ML-r2SCAN+rVV10 predicts that the (311) surface of LaMg4Mn3N8 (Cmc21) has a surface energy of 1.48 J/m².

ML-RPBE gives the (112) surface plane of TiZr<sub>4</sub>C<sub>4</sub> (#87) an adsorption energy of H by RPBE of -1.01 eV.

ML-r2SCAN with HSE06's shift predicts that amorphous Al51Mg33Ba16 oxide (remark: a learned potential made the glass; this method failed a lab check) has an estimated Tauc gap of 5.11 eV.

ML-HSE06 with spin-orbit coupling where it matters, averaged at 300 K, over all directions predicts that ScIn<sub>2</sub>H<sub>4</sub>CN<sub>11</sub> (#2) has a mean hole mass in HSE06 of 3.5 mₑ.

ML-r2SCAN+rVV10 predicts that Ag<sub>2</sub>YAlTe<sub>4</sub> (#163) has a bulk modulus of 48.2 GPa.

ML-r2SCAN+rVV10 with HSE06 band edges gives cubic ThGe(100) deposited on tetragonal SnO<sub>2</sub>(110) (remark: this method failed a lab check) an electron barrier of -0.42 eV.

ML-DFT (r2SCAN) gives the (140) surface plane of TiNb<sub>6</sub>Au (#38) a work function of 4.31 eV.

ML-DFT (r2SCAN) gives K4SnSi7As12 (C2/c) an electronic permittivity by r2SCAN of 8.5.

ML-r2SCAN+rVV10 gives amorphous Hf82Al18 oxide (remark: a learned potential made the glass) a Young's modulus of 154 GPa.

ML-DFT (r2SCAN) predicts that Al<sub>2</sub>O<sub>3</sub> with a crystalline Ta<sub>3</sub>Mo overlayer (remark: a learned potential made the glass) has a unrelaxed work of separation of 3.05 J/m².

ML-r2SCAN+rVV10 predicts that Ia-3 Gd2O3(110) on P-1 Bi4O7(010) (remark: this method failed a lab check) has a work of separation of 1.38 J/m².

ML-DFT (r2SCAN) predicts that MgHg<sub>2</sub>Ge<sub>2</sub>Te<sub>6</sub> (#53) (evaluated at temperature T = 300 K) has an isotopically pure lattice thermal conductivity of 0.46 W/(m K).

ML-hybrid DFT (HSE06) gives Tm substituting for Cd in Hg<sub>2</sub>CdZnSeS<sub>3</sub> (#1) (remark: further charges may be stable; 4f levels left out) a transition level above valence band (+1/0) of 1.25 eV.

ML-r2SCAN+rVV10 with HSE06 band edges gives interstitial H in CaAg2GeS4 (I-42m) (remark: further charges may be stable) a transition level above valence band (+1/0) of 1.04 eV.

ML-DFT (r2SCAN) gives the (101) surface plane of La<sub>3</sub>ZnW<sub>5</sub>N<sub>7</sub> (#12) a surface energy of 1.59 J/m².

ML-DFT (r2SCAN) predicts that CoNiB<sub>6</sub>Mo<sub>6</sub> (#71) (remark: without LO-TO splitting) has a highest zone-center phonon of 688 cm⁻¹.

ML-DFT (r2SCAN) predicts that an isolated Si solute atom in Ru (#194) has a heat of solution from its element of -0.48 eV.

ML-DD-RSH-CAM with spin-orbit coupling gives MgZn<sub>5</sub>Ti<sub>12</sub>O<sub>30</sub> (#1) an estimated band gap of 5.47 eV.

ML-r2SCAN with HSE06 band edges predicts that AlN(10-10) contacted by Pd<sub>2</sub>B (remark: this method failed a lab check) has an electron barrier of 2.61 eV.

ML-r2SCAN+rVV10 gives the AgSbO<sub>2</sub> bilayer (remark: this method failed a lab check) a work of separation of 0.411 J/m².

ML-DFT (r2SCAN) gives a neutral missing Zn atom in SrZnF<sub>4</sub> (#36) (in the zinc-rich limit) a formation energy of 7.98 eV.

ML-r2SCAN+rVV10 predicts that melt-quenched amorphous Te<sub>41</sub>Ge<sub>40</sub>Sb<sub>19</sub> (remark: a learned potential made the glass) has a formation energy of 0.08 eV/atom.

ML-r2SCAN+rVV10 with HSE06 band edges predicts that Pb substituting for Bi in Bi<sub>2</sub>Se<sub>3</sub> (#9) (remark: further charges may be stable) has a transition level above valence band (0/-1) of 0.04 eV.

ML-DFT (r2SCAN) gives a neutral missing O atom in AcPO<sub>3</sub> (#62) (in the oxygen-rich limit) a formation energy of 5.13 eV.